Neural-network predictions for materials that may not exist

ML-r2SCAN+rVV10 predicts that a rhombohedral YOF (0001)/monoclinic CuAl (001) junction (remark: this method failed a lab check) has a work of separation of 0.7 J/m².